Learned estimates of DFT results for known or invented materials.

According to ML-r2SCAN and r2SCAN+rVV10, AgCuSnSiTe4 (space group I-4) has a static dielectric constant of 21.5. At the ML-r2SCAN+U, with HSE06's ε∞ level, Cu5ZnO8 (space group F-43m) shows a static dielectric constant of 14.1. According to ML-r²SCAN, CuZr7O16 (space group P1) has a static dielectric constant of 26.0. According to ML-r2SCAN and r2SCAN+rVV10, BiSbTe3 (space group P2_1/c) has a static dielectric constant of 54.1. At the ML-r²SCAN level, AgAsXeF8 (space group R-3) shows a static dielectric constant of 5.47. At the ML-r2SCAN and r2SCAN+rVV10 level, Ga4HgSe2S3 (space group Pm) shows a static dielectric constant of 10.1. At the ML-r2SCAN+U and HSE06 level, MnSn2F6 (space group P-3m1) shows a static dielectric constant of 21.2. At the ML-r2SCAN+U and HSE06 level, Cs2MnBaO4 (space group Pc) shows a static dielectric constant of 11.8. At the ML-r2SCAN+U and HSE06 level, Mn4Sb3AsPd4O24 (space group Pc) shows a static dielectric constant of 14.0. According to ML-r²SCAN, TaNb12Al3In10O52 (space group C2) has a static dielectric constant of 25.2. According to ML-r2SCAN and r2SCAN+rVV10, Sr2PtBr6 (space group P2_1/c) has a static dielectric constant of 7.5. At the ML-r²SCAN level, Rb2KCaF5 (space group P4/mmm) shows a static dielectric constant of 8.2. At the ML-r2SCAN+U and HSE06 level, magnesium niobate (space group P-31m) shows a static dielectric constant of 29.7. At the ML-r2SCAN and r2SCAN+rVV10 level, GeP2PbSe6 (space group Imma) shows a static dielectric constant of 26.5. At the ML-r2SCAN+U, with HSE06's ε∞ level, Sr2CoSi2O7 (space group P-421m) shows a static dielectric constant of 8.1. According to ML-HSEsol, Ag24PdS7Br8 (space group P-1) has a static dielectric constant of 12.7.